monolayer PtTe2 on Ti(0001) / ML-r2SCAN+rVV10 with HSE06 band edges (remark: this method failed a lab check) / φBn: 1.06 eV
Ir(100) contact to monolayer WSSe (Se side down) / ML-r2SCAN+rVV10 with HSE06 band edges (remark: this method failed a lab check) / φBn: 1.12 eV
ZrSiSe contact to monolayer WS2 / ML-r2SCAN+rVV10 with HSE06 band edges (remark: this method failed a lab check) / φBn: 1.16 eV
Ti(10-10) contact to monolayer MoS2 / ML-r2SCAN+rVV10 with HSE06 band edges (remark: this method failed a lab check) / φBn: 1.12 eV